Estimates, from a fitted model

# ML-estimated band gap [electron volts]; ML-estimated shear modulus G [gigapascals]; ML-estimated bulk modulus [gigapascals]; ML-estimated atomic volume Ω [Å³ per atom]; ML-estimated coefficient of linear thermal expansion [10⁻⁶ K⁻¹]
KLuAl2HgS6 = 2.97 19.1 37 23.6 11
Rb2Zn4GeB6O16 = 4.36 28.6 53 13.11 12
SrCo1.5Ni0.5P2O8 (P-1) = 3.75 41.5 76 12.01 11
FeNaSe2 = 0.82 10.5 27 24.5 20
Sc2Gd4SiSe4O7 = 2.27 45.6 100 16.83 11
CuSbSe0.05S1.95 = 1.37 26.8 48 20.7 12
CrSi0.9Ge0.1Te3 = 0.38 19.4 36 27.0 12
LaBr2.96F0.04 (P6_3/m) = 5.40 13.6 31 31.0 24
Ca0.2Cd0.8S = 2.71 17.3 57 24.8 6.2
Bi0.46Sb1.54Se2.6S0.4 = 0.97 16.5 35 26.8 17
F0.75N1.25O = 3.83 5.2 7.8 13.72 34
BaPF = 1.16 26.1 51 22.7 17
CdAg2SnSe4 (Ama2) = 1.05 12.8 45 27.4 4.5
CsTa3(TeO6)2 = 3.88 43.8 76 15.46 8
Cl6Hg4Se = 3.12 8.2 20 27.1 33
KMn2F7 = 3.16 20.8 40 13.76 19
Sc0.5Gd2.5WO6Br3 = 3.30 34.4 76 17.49 12
SnS1.59Se0.41 = 1.90 21.0 32 23.4 11
Na2Cd3S4 = 2.71 16.4 38 23.3 17
Mg0.82Ni0.18O = 4.55 122 160 9.27 12
BaLiIn0.3B0.7S3 (P21/c) = 3.14 21.6 40 22.1 17
BaZrB0.5Cr1.5O6 = 2.50 74 140 12.18 7.7
CaZrO0.9S2.1 = 2.59 44.7 90 18.79 11
Fe0.2Ru0.8O2 = 0.48 92 250 10.32 6.3
Li2ZnSn0.35Ge0.65S4 = 2.93 20.0 45 20.4 11
Sr1.9Eu0.1GeSe4 = 2.05 17.1 36 28.5 14
Rb3CoO3 = 1.36 11.3 32 21.4 25
K3BrCl4 = 3.08 6.0 13 31.4 43
RbAgS (P4/nmm) = 1.92 14.1 29 26.4 27
Sm2Cu0.92Zn0.08O4 = 1.85 66 140 13.03 12
BaAl2Se4 = 4.19 18.7 32 28.5 13
Cs4CdP2 = 1.39 6.3 15 43.4 30